Machine-learning estimates, not calculations

| compound | theory | remark | result |
|---|---|---|---|
| hexagonal Pt2B(0001) on a cubic Nb3Sn(110) substrate | ML-estimated r2SCAN+rVV10 | - | work of separation per unit area 4.69 J/m2 |
| face-centered cubic Au(110) on an orthorhombic FeAl3Si2(001) substrate | ML-estimated r2SCAN+rVV10 | - | work of separation per unit area 3.42 J/m2 |
| cubic LaPd3(110) on an orthorhombic BaZnOS(010) substrate | ML-estimated r2SCAN+rVV10 | this method failed a lab check: work of separation | work of separation per unit area 1.22 J/m2 |
| hexagonal Re(0001) on an orthorhombic CaTi2O4(001) substrate | ML-estimated r2SCAN+rVV10 | - | work of separation per unit area 2.49 J/m2 |
| cubic perovskite SrMnO3(100) on an orthorhombic BaCO3(101) substrate | ML-estimated r2SCAN+rVV10 | - | work of separation per unit area 1.15 J/m2 |
| hexagonal Cd(10-11) on an enargite-type Cu3PSe4(010) substrate | ML-estimated r2SCAN+rVV10 | this method failed a lab check: work of separation | work of separation per unit area 0.79 J/m2 |
| C2/c Pd5B2(100) on Fm-3m Ag(100) | ML-estimated r2SCAN+rVV10 | - | work of separation per unit area 2.48 J/m2 |
| hexagonal Pt2Ge(10-10) on an orthorhombic Ni2Si(100) substrate | ML-estimated r2SCAN+rVV10 | - | work of separation per unit area 3.98 J/m2 |
| hexagonal YCu5(11-21) on an α-BaCu2Se2(001) substrate | ML-estimated r2SCAN+rVV10 | this method failed a lab check: work of separation | work of separation per unit area 2.65 J/m2 |
| cubic Yb(110) on a cubic Nb3Pt(110) substrate | ML-estimated r2SCAN+rVV10 | - | work of separation per unit area 2.86 J/m2 |
| R-3m MoB2(10-14) on Pmn21 TaIrTe4(001) | ML-estimated r2SCAN+rVV10 | - | work of separation per unit area 0.89 J/m2 |
| cubic SrTe(100) on a NaCl-type KI(110) substrate | ML-estimated r2SCAN+rVV10 | - | work of separation per unit area 0.26 J/m2 |
| Tl(0001) on ZrO2-ended BaZrO3(001) (cubic perovskite structure) | ML-estimated r2SCAN+rVV10 | this method failed a lab check: a work of adhesion's change between two substrates | interface separation energy 0.59 J/m2 |
| rutile-type IrO2(110) on a ζ-Fe2N-type W2C(111) substrate | ML-estimated r2SCAN+rVV10 | - | work of separation per unit area 4.18 J/m2 |
| Pm-3m TmTl(110) on Fd-3m ZrW2(111) | ML-estimated r2SCAN+rVV10 | - | work of separation per unit area 3.37 J/m2 |
| tetragonal ZnGa2Te4(001) on an orthorhombic Na3AgO2(110) substrate | ML-estimated r2SCAN+rVV10 | - | work of separation per unit area 1.24 J/m2 |
| FeB-type ZrGe(110) on a tetragonal FePt(100) substrate | ML-estimated r2SCAN+rVV10 | - | work of separation per unit area 3.3 J/m2 |
| hexagonal close-packed Os(0001) on a cubic ScB12(110) substrate | ML-estimated r2SCAN+rVV10 | - | work of separation per unit area 4.86 J/m2 |
| orthorhombic Cu2GeTe3(101) on an orthorhombic FeAl6(001) substrate | ML-estimated r2SCAN+rVV10 | - | work of separation per unit area 1.71 J/m2 |
| cubic KMgF3(100) on a wurtzite-stannite Cu2MgSiS4(010) substrate | ML-estimated r2SCAN+rVV10 | - | work of separation per unit area 0.31 J/m2 |
| R-3m Bi2Te2Se(0001) on Fm-3m HfO2(111) | ML-estimated r2SCAN+rVV10 | - | work of separation per unit area 0.27 J/m2 |
| Pnma GeSe(001) on Pm-3m TlCl(110) | ML-estimated r2SCAN+rVV10 | - | work of separation per unit area 0.28 J/m2 |
| A15 Nb3Au(110) on a tetragonal HgCdTe2(100) [zincblende (110)] substrate | ML-estimated r2SCAN+rVV10 | this method failed a lab check: work of separation | work of separation per unit area 2.36 J/m2 |
| cubic Ti2C(100) on a tetragonal CuAl2(211) substrate | ML-estimated r2SCAN+rVV10 | - | work of separation per unit area 2.95 J/m2 |